A fitted model's guesses:

Compound  Symmetry  System  Method  Remark  Result
a-Al2O3 covered by largely disordered Sc3V  -  -  ML-r²SCAN  a learned potential made the glass; this method failed a lab check  effective work function 3.3 eV
Th(CN2)2  Fddd, no. 70  -  ML-r²SCAN  -  optical dielectric constant calculated with r2SCAN 4.8
TlNbB2O6  Pna21, no. 33  H_i defect  ML-r2SCAN with HSE06 band edges  further charges may be stable  (+/0) charge transition level above the VBM 3.5 eV
Pm-3m Na3OCl(110) on P3221 SiO2(10-10)  -  -  ML-r2SCAN+rVV10 with HSE06 band edges  -  valence band offset (Na3OCl relative to SiO2) 3.6 eV
melt-quenched amorphous Sn35Te47Se18  -  -  ML-r2SCAN+rVV10  a learned potential made the glass  Young's modulus of elasticity 24 GPa
Ag2GeTeSe2  Imm2, no. 44  -  ML-r²SCAN  -  estimated energy gap 0.0 eV
ZrCo2SnC  Cmcm  -  ML-r²SCAN  -  plasma energy ħω_p 2.6 eV
Zr5Al3C  P63/mcm  (21-30) surface  ML-r²SCAN  -  specific surface energy 1.9 J m-2